Surrogate-model predictions

BaNb$_{4}$O$_{6}$(100) (P4/mmm) on Ir$_{2}$Si(001) (Pnma) | estimated r2SCAN+rVV10 | ideal work of separation (W$_{sep}$): 3.47 J/m2
Nb$_{5}$Se$_{4}$(110) (I4/m) on Pt$_{3}$Si(11-1) (C2/m) | estimated r2SCAN+rVV10 | ideal work of separation (W$_{sep}$): 1.9 J/m2
Cu$_{3}$Au(110) (Pm-3m) on Cr$_{2}$AlC(0001) (P6$_{3}$/mmc) | estimated r2SCAN+rVV10 | ideal work of separation (W$_{sep}$): 3.7 J/m2
P63/mmc WB2(0001) on P63/mcm Zr5Si3(10-10) | estimated r2SCAN+rVV10 | ideal work of separation (W$_{sep}$): 5.02 J/m2
CsF(100) (Fm-3m) on TiS$_{2}$(0001) (P-3m1) | estimated r2SCAN+rVV10 | ideal work of separation (W$_{sep}$): 0.29 J/m2
Ti$_{3}$AlN(100) (Pm-3m) on Gd$_{2}$BiO$_{2}$(001) (I4/mmm) | estimated r2SCAN+rVV10 | ideal work of separation (W$_{sep}$): 2.23 J/m2
Rb$_{2}$Se(111) (Fm-3m) on GaAs(110) (F-43m) | estimated r2SCAN+rVV10 | ideal work of separation (W$_{sep}$): 0.23 J/m2
P42/mnm Ti2N(111) on P-6m2 LiPd(0001) | estimated r2SCAN+rVV10 | ideal work of separation (W$_{sep}$): 3.7 J/m2
TaNi$_{3}$(010) (Pmmn) on Al$_{2}$Ge$_{2}$O$_{7}$(100) (C2/c) | estimated r2SCAN+rVV10 (remark: this method failed a lab check: work of separation) | ideal work of separation (W$_{sep}$): 2.28 J/m2
P42/mnm CoGa3(100) on C2/m SrBi2O4(100) | estimated r2SCAN+rVV10 (remark: this method failed a lab check: work of separation) | ideal work of separation (W$_{sep}$): 0.64 J/m2
Na$_{3}$As(10-10) (P6$_{3}$/mmc) on Ga$_{2}$O$_{3}$(0001) (R-3c) | estimated r2SCAN+rVV10 | ideal work of separation (W$_{sep}$): 2 J/m2
CoSi(110) (P2$_{1}$3) on Co(110) (Fm-3m) | estimated r2SCAN+rVV10 | ideal work of separation (W$_{sep}$): 4.59 J/m2
AlInP$_{2}$(001) (P-4m2) [zincblende (100)] on PbS(100) (Fm-3m) | estimated r2SCAN+rVV10 | ideal work of separation (W$_{sep}$): 0.61 J/m2
VB(010) (Cmcm) on LuPO$_{4}$(110) (I4$_{1}$/amd) | estimated r2SCAN+rVV10 (remark: this method failed a lab check: work of separation) | ideal work of separation (W$_{sep}$): 1.41 J/m2
SrCaSi(001) (Pnma) on Y$_{6}$WO$_{12}$(11-20) (R-3) | estimated r2SCAN+rVV10 | ideal work of separation (W$_{sep}$): 1.52 J/m2
CuScO$_{2}$(11-20) (P6$_{3}$/mmc) on NaCl(100) (Fm-3m) | estimated r2SCAN+rVV10 | ideal work of separation (W$_{sep}$): 0.68 J/m2
YbIn(111) (Pm-3m) on GdAlO$_{3}$(110) (Pnma) | estimated r2SCAN+rVV10 (remark: this method failed a lab check: work of separation) | ideal work of separation (W$_{sep}$): 1.32 J/m2
Fd-3m MgAl2O4(100) on I4/mmm Ba3In2O6(001) | estimated r2SCAN+rVV10 | ideal work of separation (W$_{sep}$): 1.99 J/m2
Rb$_{2}$PtS$_{2}$(001) (Immm) on As$_{2}$Te$_{3}$(201) (C2/m) | estimated r2SCAN+rVV10 | ideal work of separation (W$_{sep}$): 0.36 J/m2
TmMg(100) (Pm-3m) on Cu$_{15}$Si$_{4}$(110) (I-43d) | estimated r2SCAN+rVV10 | ideal work of separation (W$_{sep}$): 3.24 J/m2
AuZn(100) (Pm-3m) on BaTe$_{3}$(001) (P-42$_{1}$m) | estimated r2SCAN+rVV10 (remark: this method failed a lab check: work of separation) | ideal work of separation (W$_{sep}$): 1 J/m2
Pd$_{2}$Ge(11-21) (P-62m) on SnWO$_{4}$(010) (Pnna) | estimated r2SCAN+rVV10 (remark: this method failed a lab check: work of separation) | ideal work of separation (W$_{sep}$): 0.97 J/m2
cubic K2PtCl6(100) with a rhombohedral B(01-12) overlayer | estimated r2SCAN+rVV10 | ideal work of separation (W$_{sep}$): 0.68 J/m2
Pt3Sn(111) on ZrO2(210) (polar orthorhombic hafnia structure) | estimated r2SCAN+rVV10 (remark: this method failed a lab check: a work of adhesion's change between two substrates) | separation work: 1.21 J/m2